Crystal; Symmetry; Case; Theory; Remark; Trap level Et − Ev (1-/0) [eV]
strontium aluminum oxide (Sr2Al2O5); Ima2, No. 46; C_O; ML-r²SCAN with HSE06 band edges; further charges may be stable; 2.59